crystal  space group  system  functional  remark  result
hafnium tin carbide Hf$_{6}$Sn$_{2}$C$_{5}$  No. 166  -  ML-r2SCAN+rVV10  -  shear modulus 120 GPa
Nb$_{0.64}$Al$_{0.21}$W$_{0.15}$O$_{2.37}$ glass  -  -  ML-r2SCAN  a learned potential made the glass  static dielectric constant 14.7
W$_{7}$O$_{18}$(VO$_{4}$)$_{2}$  No. 150  -  ML-r2SCAN+U  without LO-TO splitting  top optical phonon 1130 cm-1
Sr2Cu2Zn3  C2/m  -  ML-r2SCAN  -  predicted band gap 0.00 eV
amorphous Ta54Si29Sb17  -  -  ML-r2SCAN with HSE06's shift  a learned potential made the glass; this method failed a lab check  predicted Tauc gap 2.51 eV
tungsten iron carbide WFe$_{2}$C$_{2}$  No. 194  (10$\bar{1}$5) slab  ML-r2SCAN  -  work function 4.41 eV
amorphous Ge14Si9Se77  -  -  ML-HSE06  a learned potential made the glass  predicted gap without tail states 2.45 eV
BiOs on amorphous Al2O3  -  -  ML-r2SCAN  a learned potential made the glass; this method failed a lab check  effective work function 4.18 eV